Estimated by a model fitted to DFT

{"compound": "4H-SiC", "system": "Si on the C site paired with a Co_i interstitial", "method": "ML-predicted HSE06", "energy lowering upon pairing, Si_C(0) + Co_i(0) → Si_C–Co_i(0) [eV]": 0.45}
{"compound": "theta-Al2O3", "system": "F on O's site next to Sn on Al's site", "method": "ML-estimated HSE06", "reaction energy gain for F_O(+1) + Sn_Al(+1) → F_O–Sn_Al(+2) [eV]": -0.76}
{"compound": "rutile (TiO2)", "system": "nearest-neighbour pair of the H interstitial and one As atom in place of a host Ti atom", "method": "ML-estimated HSE06", "charge-conserving binding energy for As_Ti(+1) + H_i(+1) → As_Ti–H_i(+2) [eV]": 0.11}
{"compound": "silicon", "system": "Se at a Si site next to a Cu atom at an interstitial site", "method": "ML-predicted HSE06", "charge-conserving binding energy for Se_Si(0) + Cu_i(+1) → Se_Si–Cu_i(+1) [eV]": 0.64}
{"compound": "wurtzite BeO", "system": "vacancy of Be next to interstitial K", "method": "ML-HSE06", "energy lowering upon pairing, v_Be(-2) + K_i(+1) → v_Be–K_i(-1) [eV]": 3}
{"compound": "cubic InP", "space_group": "F-43m", "system": "Te on P's site next to interstitial O", "method": "ML-predicted HSE06", "binding energy (positive if they attract) (Fermi level at the valence band's top) [eV]": -0.01}
{"compound": "InGaZnO4", "space_group": "P2/m", "system": "complex of a zirconium atom occupying a gallium site and a hydrogen interstitial, an ordered alloy", "method": "ML-predicted HSE06", "Fermi-level-dependent binding energy at the conduction band's bottom [eV]": -0.16}
{"compound": "zinc-blende GaP", "system": "first-neighbour pair formed by an interstitial Ni atom and interstitial Fe", "method": "ML-estimated HSE06", "binding energy of the +2 complex [eV]": -0.06}
{"compound": "wurtzite GaN", "system": "complex of substitutional Cd on the Ga site and Zr at a site normally held by Ga at nearest-neighbour separation", "method": "surrogate HSE06", "defect-pair binding energy for Cd_Ga(0) + Zr_Ga(+1) → Cd_Ga–Zr_Ga(+1) [eV]": 0.17}
{"compound": "cubic Sc2O3", "space_group": "Ia-3", "system": "Na on Sc's site next to interstitial Cr", "method": "ML-predicted HSE06", "complex binding energy for total charge +3 [eV]": 0.65}
{"compound": "HfZrO4", "space_group": "Pc", "system": "La on Zr's site next to interstitial Cu, an ordered alloy", "method": "estimated HSE06", "binding energy (positive if they attract) (between neutral defects) [eV]": 4.58}
{"compound": "β-Ga2O3", "space_group": "C2/m", "system": "Li_Ga-V_Ga complex", "method": "ML-HSE06", "energy released by the reaction Li_Ga(-2) + v_Ga(+1) → Li_Ga–v_Ga(-1) [eV]": 1.05}
{"compound": "wurtzite AlN", "system": "In occupying one Al site directly beside the Mo_Al substitutional defect", "method": "estimated HSE06", "binding energy (positive if they attract) (between neutral defects) [eV]": 0.04}
{"compound": "quartz-type GeO2", "system": "Cd-on-Ge substitution adjacent to the Ba_Ge substitutional defect", "method": "surrogate HSE06", "binding energy for Ba_Ge(0) + Cd_Ge(-1) → Ba_Ge–Cd_Ge(-1) [eV]": 1.69}
{"compound": "monoclinic HfO2", "system": "complex of In on the Hf site and La at a Hf site", "method": "surrogate HSE06", "energy lowering upon pairing, In_Hf(0) + La_Hf(0) → In_Hf–La_Hf(0) [eV]": 1.25}
{"compound": "hexagonal La2O3", "system": "La_O substitutional defect in the first coordination shell of a vacant O site", "method": "ML-predicted HSE06", "fixed-charge binding energy (q = -3) [eV]": 1.18}
{"compound": "periclase (MgO)", "system": "complex of a B atom occupying a Mg site and a P_Mg substitution", "method": "ML-predicted HSE06", "binding energy associated with B_Mg(0) + P_Mg(-1) → B_Mg–P_Mg(-1) [eV]": 3.09}
{"compound": "C", "space_group": "Fd-3m", "system": "Si on the C site paired with a Co_i interstitial", "method": "ML-HSE06", "binding energy, neutral complex from neutral partners [eV]": 0.13}
{"compound": "α-quartz SiO2", "system": "Hf on Si's site next to S on O's site", "method": "ML-predicted HSE06", "E_B (neutral) [eV]": 0.08}
{"compound": "monoclinic ZrO2", "system": "S replacing an O atom beside La in place of one Zr atom", "method": "ML-estimated HSE06", "binding energy of the +3 complex [eV]": 1.25}
{"compound": "bixbyite In2O3", "system": "first-neighbour pair formed by a single B atom replacing In and H at an interstitial site", "method": "ML-HSE06", "binding energy at E_F = the host's own trapped hole's level [eV]": 0.37}
{"compound": "zinc-blende SiGe", "system": "O at a Si site next to a F atom at an interstitial site, an ordered alloy", "method": "ML-predicted HSE06", "neutral-state association energy [eV]": 1.97}
{"compound": "ZnTe", "space_group": "F-43m", "system": "single C interstitial adjacent to a single Mg atom replacing Zn", "method": "ML-HSE06", "energy lowering upon pairing, Mg_Zn(0) + C_i(+1) → Mg_Zn–C_i(+1) [eV]": 0.31}
{"compound": "zincite (ZnO)", "system": "nearest-neighbour configuration of Mg at a site normally held by Zn and one Hf atom in place of a host Zn atom", "method": "estimated HSE06", "binding energy, neutral complex from neutral partners [eV]": 0.02}
{"compound": "2H-WS2", "space_group": "P63/mmc", "system": "F on the S sublattice directly beside P occupying one S site", "method": "surrogate HSE06", "neutral-state association energy [eV]": 1.18}